Learned estimates of DFT results

| Compound | Symmetry | Theory | Hyperbolic bandwidth [eV] |
|---|---|---|---|
| Mg₃GaIn₂ | No. 65 | ML-r²SCAN | 0.00 |
| Ti₃Mn₂Co₄Pt₃Rh₄ | No. 123 | ML-r²SCAN | 0.00 |
| Rh₄Zn₂CoPt | No. 156 | ML-r²SCAN | 0.00 |
| Mn₂GeAs₃Se₇ | No. 157 | ML-r²SCAN | 0.00 |
| MoRu₃Ga₂ | No. 123 | ML-r²SCAN | 0.00 |
| BaRh₂Cu₂ | No. 129 | ML-r²SCAN | 0.00 |
| Ca2Ir3Y5 | Ibam | ML-r²SCAN | 0.00 |
| RhAu₃Mo₂ | No. 26 | ML-r²SCAN | 0.00 |
| LaAgBi₂ | No. 194 | ML-r²SCAN+rVV10 | 0.14 |
| Pu₃SeS₂ | No. 164 | ML-r²SCAN+rVV10 | 0.00 |
| SiHfGe₂ | No. 129 | ML-r²SCAN+rVV10 | 0.00 |
| Zr₃Ni₃Sb₂O₂ | No. 166 | ML-r²SCAN | 0.00 |
| Mg3In3Al2 | Cmcm | ML-r²SCAN | 0.00 |
| LaNbSn | P4/nmm | ML-r²SCAN | 0.00 |
| Zr₈PdCu₂ | No. 12 | ML-r²SCAN | 0.00 |
| Ag₃Au₄In | No. 139 | ML-r²SCAN | 0.00 |